Surrogate-model predictions

{"compound": "InGaZnO4", "space_group": "P2/m", "system": "1NN complex of Ta at a site normally held by In with the V_O defect, an ordered alloy", "method": "estimated HSE06", "fixed-charge binding energy for Ta_In(+2) + v_O(0) → Ta_In–v_O(+2) [eV]": -0.26}
{"compound": "bixbyite In2O3", "space_group": "Ia-3", "system": "vacancy of O next to interstitial F", "method": "ML-estimated HSE06", "binding energy (positive if they attract) (v_O(+2) + F_i(0) → v_O–F_i(+2)) [eV]": 0.67}
{"compound": "bulk hexagonal BN", "system": "nearest-neighbor pair of Sn replacing a B atom and B in place of one N atom", "method": "estimated HSE06", "binding energy (positive if they attract) (B_N(-1) + Sn_B(0) → B_N–Sn_B(-1)) [eV]": 3.4}
{"compound": "w-AlN", "system": "O on N's site next to interstitial Fe", "method": "surrogate HSE06", "binding energy (positive if they attract) (between neutral defects) [eV]": 0.75}
{"compound": "β-Si3N4", "system": "Be at an interstitial site as a nearest neighbour of Hf occupying one Si site", "method": "estimated HSE06", "binding energy of the pair in charge state -2 [eV]": 1.25}
{"compound": "rock-salt MgO", "system": "Fe on Mg's site next to a vacancy of Mg", "method": "surrogate HSE06", "pair binding energy (Fe_Mg(+2) + v_Mg(0) → Fe_Mg–v_Mg(+2)) [eV]": 0.57}
{"compound": "4H-SiC", "system": "S replacing a C atom paired with S substituting for C", "method": "ML-predicted HSE06", "energy gain upon S_C(0) + S_C(+1) → S_C–S_C(+1) [eV]": 0.33}
{"compound": "Hf0.5Zr0.5O2 in hafnia's polar orthorhombic form, with Hf and Zr in alternate (001) planes", "system": "nearest-neighbour configuration of Br occupying one O site and Ga occupying one Hf site", "method": "ML-predicted HSE06", "binding energy (positive if they attract) (Fermi level at mid-gap) [eV]": 1.23}
{"compound": "polar orthorhombic HfO2", "system": "Fe interstitial beside F substituting for O", "method": "ML-HSE06", "binding energy of the -3 complex [eV]": 0.89}
{"compound": "zinc-blende ZnSe", "system": "chlorine atom occupying a selenium site next to a titanium atom occupying a zinc site", "method": "estimated HSE06", "binding energy for E_F pinned at the valence band's top [eV]": -0.93}
{"compound": "β-Ga2O3", "system": "nearest-neighbour pair of substitutional Re on the Ga site and W on the Ga sublattice", "method": "ML-estimated HSE06", "energy lowering upon pairing, Re_Ga(+2) + W_Ga(+3) → Re_Ga–W_Ga(+5) [eV]": -2}
{"compound": "rutile SnO2", "space_group": "P42/mnm", "system": "N on O's site next to N on O's site", "method": "ML-predicted HSE06", "binding energy in the neutral charge state [eV]": 0.32}
{"compound": "ZB GaAs", "system": "nearest-neighbour configuration of Al on the Ga sublattice and one Si atom in place of a host Ga atom", "method": "ML-predicted HSE06", "binding energy for Al_Ga(0) + Si_Ga(+1) → Al_Ga–Si_Ga(+1) [eV]": -0.02}
{"compound": "cubic GaSb", "system": "C_Ga substitutional defect next to a single P atom replacing Sb", "method": "ML-HSE06", "binding energy for E_F pinned at the conduction band's bottom [eV]": 0.21}
{"compound": "sphalerite (ZnS)", "system": "Hf on Zn's site next to Sc on Zn's site", "method": "ML-estimated HSE06", "fixed-charge binding energy for Hf_Zn(+1) + Sc_Zn(+1) → Hf_Zn–Sc_Zn(+2) [eV]": -0.18}
{"compound": "hexagonal La2O3", "system": "Sc at a site normally held by La adjacent to the Sr-on-La substitution", "method": "ML-estimated HSE06", "fixed-charge binding energy (q = -2) [eV]": 0.05}
{"compound": "zinc-blende CdTe", "system": "single Co interstitial directly beside B on the Cd sublattice", "method": "ML-HSE06", "stabilization energy of the pair in B_Cd(+1) + Co_i(+2) → B_Cd–Co_i(+3) [eV]": -0.42}
{"compound": "zinc-blende GaP", "system": "nearest-neighbor pair of a vacant Ga site and F on the P site", "method": "ML-estimated HSE06", "charge-neutral pair binding energy [eV]": 3.7}
{"compound": "tetragonal SrTiO3", "system": "complex of substitutional magnesium on the titanium sublattice and tantalum substituting for titanium", "method": "ML-HSE06", "binding energy with pair and constituents neutral [eV]": 2.35}
{"compound": "ceria (CeO2)", "system": "La occupying one Ce site with one P atom in place of a host O atom as its nearest neighbour", "method": "estimated HSE06", "binding energy (positive if they attract) (La_Ce(-1) + P_O(+5) → La_Ce–P_O(+4)) [eV]": 1.12}
{"compound": "corundum (Al2O3)", "system": "complex of substitutional Sc on the Al sublattice and an Al_i interstitial", "method": "ML-predicted HSE06", "neutral binding energy [eV]": 2.33}
{"compound": "monoclinic ZrO2", "system": "Se_O-Te_O pair", "method": "ML-predicted HSE06", "binding energy for E_F pinned at mid-gap [eV]": 0.57}
{"compound": "c-Si", "system": "nearest-neighbor pair of gallium in place of one silicon atom and boron at a silicon site", "method": "ML-predicted HSE06", "pair binding energy (B_Si(-1) + Ga_Si(-1) + h⁺ → B_Si–Ga_Si(-1)) [eV]": -0.02}
{"compound": "diamond", "system": "complex of bromine on the carbon site and a potassium interstitial", "method": "ML-HSE06", "neutral complex dissociation energy [eV]": 3.49}